Estimates, from a fitted model

# ML-estimated formation energy [eV per atom]; ML-estimated average volume per atom [Å³]; ML-estimated bulk modulus B [GPa]; ML-estimated room-temperature thermal conductivity [W/(cm K)]; ML-estimated Debye temperature [K]
Gd₃In₂ -0.56 28.7 52 0.0396 186
Br₄Os -0.31 29.1 13.0 0.0141 121
FOPr -4.2 15.18 122 0.0490 385
DySb3 (R-3m) -0.63 27.1 55 0.124 198
AgAl₂ -0.06 16.88 100 1.03 317
cubic Cl₆Cs₂LaRb (Fm-3m, #225) -2.4 38.9 15.4 0.0069 147
BiCl₄Cs -1.5 33.0 13.6 0.00353 131
As₂KO₆Rb -1.8 16.44 37.2 0.0192 309
ScSn₃ -0.45 23.8 61 0.271 210
Ca₃Ge₅O₁₃ -2.5 11.40 155 0.057 562
RbBi3Ga3SbS11 -0.65 25.6 28.3 0.0062 202
BrClPb -1.1 27.5 30.4 0.0051 132
Al₈Fe₁₁Si₉ -0.40 12.46 153 0.076 639
CrGa2 -0.12 14.82 90 0.121 330
Lu2Se3 -2.0 27.0 55 0.0308 216
AgSb₂Ta -0.11 21.9 93 0.117 225
Nb₃V₂ -0.04 16.55 166 0.189 290
CuP₀.₀₅As₀.₉₅O₅.₅H₄ -1.1 9.69 42.1 0.0268 392
Cl₄Pd -0.41 24.2 15.7 0.0326 166
F₂₁K₅Zr₄ -3.8 14.88 32.4 0.0199 302
Ce₃Ir₂Li₄O₁₈Si₃ -2.7 11.90 107 0.0322 419
CoGdO₃ -2.6 10.54 177 0.056 463
Se₄Zr₅ -1.3 21.5 86 0.072 288
Zr0.46Sc0.54O1.9009 -3.8 11.61 187 0.0283 647